Machine-learning estimates, not calculations

[estimated HSE06] bulk 2H-MoS2, Ba_Mo substitution paired with Re replacing a Mo atom: binding energy when E_F lies at the valence band's top = 0.37 eV
[surrogate HSE06] wurtzite GaN, Li_i-Li_i pair: Fermi-level-dependent binding energy at the conduction band's bottom = -0.29 eV
[ML-estimated HSE06] zinc-blende ZnTe, As_Te substitution next to beryllium in place of one zinc atom: binding energy at E_F = the valence band's top = 0.2 eV
[ML-HSE06] baddeleyite (ZrO2), Hf_Zr-K_Zr complex: binding energy when E_F lies at the host's own trapped hole's level = -0.01 eV
[estimated HSE06] β-Si3N4 [P63/m], substitutional Li on the Si site adjacent to C occupying one N site: energy released by the reaction C_N(+1) + Li_Si(+1) → C_N–Li_Si(+2) = 3.74 eV
[ML-predicted HSE06] diamond cubic Si [Fd-3m], lutetium at a silicon site next to a nitrogen interstitial: binding energy with the Fermi level at mid-gap = 1.34 eV
[estimated HSE06] o-HfO2 [Pca21], Mg-on-Hf substitution immediately neighbouring Br on the O sublattice: binding energy associated with Br_O(-1) + Mg_Hf(-2) → Br_O–Mg_Hf(-3) = 0.52 eV
[ML-HSE06] InGaZnO4 [P2/m], Mg_Zn substitutional defect and Mn on the Zn sublattice side by side, an ordered alloy: binding energy for Mg_Zn(0) + Mn_Zn(0) → Mg_Zn–Mn_Zn(0) = 0.01 eV
[ML-HSE06] zinc-blende InP, P_In-Ti_In complex: binding energy, neutral complex from neutral partners = 0.31 eV
[ML-predicted HSE06] 4H-SiC [P63mc], Li_C-Na_i complex: neutral binding energy = 3.11 eV
[ML-estimated HSE06] wurtzite AlN, Be_Al substitution paired with a sodium atom occupying an aluminum site: binding energy (positive if they attract) (Be_Al(-1) + Na_Al(-1) → Be_Al–Na_Al(-2)) = 0.11 eV
[ML-predicted HSE06] sphalerite ZnSe, nearest-neighbour configuration of a vacancy left by a missing Se atom and one F atom in an interstitial position: charge-neutral pair binding energy = 1.85 eV
[ML-HSE06] theta-Al2O3, nearest-neighbor pair of a lithium atom occupying an aluminum site and a Ga_Al substitution: fixed-charge binding energy (q = 0) = -0.05 eV
[ML-HSE06] α-quartz SiO2, nearest-neighbor pair of a F atom at an interstitial site and Re in place of one Si atom: charge-neutral pair binding energy = 4.17 eV